Estimates for ideal, clean interfaces

cubic ScSb (100) on a tetragonal CsAuCl3 (112) substrate by estimated r2SCAN+rVV10 (remark: this method failed a lab check: work of separation) => work of separation 1.01 J/m²
hexagonal Pd2Si (0001) on a hexagonal WS2 (0001) substrate by estimated r2SCAN+rVV10 (remark: this method failed a lab check: work of separation) => work of separation 0.96 J/m²
hexagonal Sr (0001) on a cubic LaNi2 (100) substrate by estimated r2SCAN+rVV10 => work of separation 1.55 J/m²
delafossite PtCoO2 (0001) on a cubic Rb2PtCl6 (111) substrate by estimated r2SCAN+rVV10 (remark: this method failed a lab check: work of separation) => work of separation 1.54 J/m²
trigonal Ti2O (10-10) on an orthorhombic Zr3AlN (001) substrate by estimated r2SCAN+rVV10 => work of separation 3.75 J/m²
hexagonal AlN (0001)A on a trigonal ZrS2 (0001) substrate by estimated r2SCAN+rVV10 => work of separation 1.42 J/m²
Pm-3n Nb3Au(111) on Fm-3m Au(111) by estimated r2SCAN+rVV10 => work of separation 3.47 J/m²
orthorhombic PtGe (001) on an orthorhombic SiSe2 (010) substrate by estimated r2SCAN+rVV10 (remark: this method failed a lab check: work of separation) => work of separation 0.35 J/m²
CrB-type NiB (010) on a β-BeO2H2 (001) substrate by estimated r2SCAN+rVV10 (remark: this method failed a lab check: work of separation) => work of separation 0.32 J/m²
Cmcm YSi(010) on R-3c Ti2O3(0001) by estimated r2SCAN+rVV10 => work of separation 2.16 J/m²
I4/mmm Ba3In2O6(001) on Fm-3m SrO(100) by estimated r2SCAN+rVV10 => work of separation 0.5 J/m²
Fm-3m LaS(100) on P63/mmc Re(10-10) by estimated r2SCAN+rVV10 => work of separation 2.16 J/m²
cubic Fe (110) on a fcc Al (100) substrate by estimated r2SCAN+rVV10 => work of separation 3.91 J/m²
P21/c Ba3As14(011) on P-3m1 MgI2(0001) by estimated r2SCAN+rVV10 => work of separation 0.15 J/m²
tetragonal Ba2Nb5O9 (001) on a tetragonal YPO4 (110) substrate by estimated r2SCAN+rVV10 (remark: this method failed a lab check: work of separation) => work of separation 0.91 J/m²
orthorhombic Ir2Si (001) on an orthorhombic Bi2SiO5 (110) substrate by estimated r2SCAN+rVV10 (remark: this method failed a lab check: work of separation) => work of separation 1.36 J/m²
Fm-3m KI(100) on Fm-3m RbH(100) by estimated r2SCAN+rVV10 => work of separation 0.18 J/m²
cubic LaCd (110) on a tetragonal SrHCl (001) substrate by estimated r2SCAN+rVV10 (remark: this method failed a lab check: work of separation) => work of separation 0.41 J/m²
cubic ZrRu (100) on a rhombohedral RbYS2 (10-11) substrate by estimated r2SCAN+rVV10 (remark: this method failed a lab check: work of separation) => work of separation 1.33 J/m²
tetragonal ThOTe (001) on an orthorhombic SiSe2 (110) substrate by estimated r2SCAN+rVV10 => work of separation 0.19 J/m²
cubic Fe (100) on a cubic RhSi (110) substrate by estimated r2SCAN+rVV10 => work of separation 3.78 J/m²
hexagonal NbSi2 (10-10) on a cubic TlBr (110) substrate by estimated r2SCAN+rVV10 (remark: this method failed a lab check: work of separation) => work of separation 1.21 J/m²
R-3m RbLuO2(0001) on Pm-3m CsBr(110) by estimated r2SCAN+rVV10 => work of separation 0.24 J/m²
trigonal La2O2S (01-11) on a wurtz-stannite Cu2MgSiS4 (010) substrate by estimated r2SCAN+rVV10 => work of separation 0.45 J/m²